Machine-learning estimates, not calculations

Within ML-DFT-HSE06, Sc on Zr's site next to interstitial C in monoclinic ZrO2 (P21/c) is found to have a pairing energy for Sc_Zr^{1-} + C_i^{2-} -> (Sc_Zr-C_i)^{3-} (isolated defects minus complex) of -0.24 eV. Interstitial F complexed with Na substituting for Zn (F_i–Na_Zn) in wurtzite ZnO was studied in ML-estimated DFT-HSE06, where its pairing energy for n-type limit, E_F = E_c (isolated defects minus complex) equals 0.05 eV.